Rough figures, taken from calculations and perturbed at random.

The short answer is that the approximate r2SCAN ε(0/2-) − E_v for the Sr–Mg complex (SrZr–MgZr) in m-ZrO2 (remark: the host may rearrange around Mg_Zr–Sr_Zr(0); the host may rearrange around Mg_Zr–Sr_Zr(-2)) is about -0.08 eV.
The value we adopt for the approximate HSE06 ε(0/-) − E_v of Mn on Ga's site in wurtzite GaN (P63mc) is 1.3 eV.
The ε(0/-) − E_v that approximate r2SCAN assigns to a S monovacancy (VS) in 2H-MoS2 (P63/mmc) is 0.8 eV.
Note that the approximate HSE06 ε(2-/3-) − E_v for the Ti–P complex (TiMo–PS) in 2H-MoS2 (remark: P_S–Ti_Mo(-3) may not be converged) is about 1.38 eV.
The ε(0/-) − E_v obtained with approximate PBE0 for the Y–Al complex (YGe–AlGe) in alpha-quartz GeO2 (remark: Al_Ge–Y_Ge can rearrange into a lower defect) is 3.38 eV.
Entry for Mo on W's site next to interstitial H in 2H-WS2 (P63/mmc): approximate HSE06 ε(0/-) − E_v = about 1.49 eV.
For the Lu–Al complex (LuHf–AlHf) in monoclinic HfO2 (P21/c) (remark: the host may rearrange around Al_Hf–Lu_Hf(0)), the approximate PBE0 ε(0/2-) − E_v is 1.52 eV.
For a system consisting of substitutional Al on the Si site (AlSi) in Si2N2O (Cmc21), the approximate HSE06 ε(+/0) − E_v is about 0.23 eV.
Estimated ε(0/-) − E_v for the vacancy–As complex (VSi–AsSi) in α-quartz SiO2 (P3221) (remark: As_Si–v_Si(-1) has rearranged away from the named sites; the host may rearrange around As_Si–v_Si(-1)) (approximate HSE06): 3.39 eV.
The approximate r2SCAN functional places the ε(0/-) − E_v for Al on C's site next to Sn on C's site in C (Fd-3m) at about 2.83 eV.
For the Te–Si complex (TeP–SiGa) in zinc-blende GaP, the ε(2+/0) − E_v expected from approximate r2SCAN is about 0.95 eV.
In approximate PBE0, the ε(+/0) − E_v associated with the N–F complex (NO–FO) in cubic Sc2O3 (Ia-3) is 3.2 eV.
Within the approximate PBE0 approximation, the ε(7+/5+) − E_v for the N–C complex (NO–CO) in baddeleyite-type HfO2 (remark: C_O–N_O(+7) may not be converged; the host may rearrange around C_O–N_O(+5); a level of C_O–N_O may be missing) takes the value 0.8 eV.
This section concerns interstitial C next to interstitial H in 4H-SiC (P63mc), whose ε(+/0) − E_v in approximate r2SCAN is about 0.56 eV.
For the N–Ca complex (NO–CaZr) in monoclinic ZrO2 (P21/c) (remark: Ca_Zr–N_O(+5) may not be converged), the approximate PBE0 ε(5+/3+) − E_v is about 1.28 eV.
